Au2(SeO3)2(SeO4) (space group Cmc21), Co on Au's site / ML-r2SCAN+rVV10 with HSE06 band edges (remark: further charges may be stable) / ε(0/−) − Ev 2.30 eV
TlScGeO3 (space group #11), vacant Ge site / ML-DFT-HSE06 (remark: further charges may be stable) / ε(0/−) − Ev 0.25 eV
ZnSiN2 (space group Pna21), N vacancy / ML-DFT-HSE06 (remark: further charges may be stable) / ε(0/−) − Ev 4.03 eV
beryllium monosulfide (space group #216), N at the S position / ML-DFT-HSE06 (remark: further charges may be stable) / ε(0/−) − Ev 0.40 eV
GaPO4 (space group P3121), Mg on Ga's site / ML-r2SCAN with HSE06 band edges (remark: further charges may be stable) / ε(0/−) − Ev 2.12 eV
Ag7VS6 (space group #7), Mo at the vanadium position / ML-DFT-HSE06 (remark: further charges may be stable) / ε(0/−) − Ev 1.37 eV
Gd3NpO4Br4 (space group #38), Np interstitial / ML-DFT-HSE06 (remark: further charges may be stable) / ε(0/−) − Ev 2.66 eV
NaGeAs (space group P63mc), As vacancy / ML-DFT-HSE06 (remark: further charges may be stable) / ε(0/−) − Ev 0.25 eV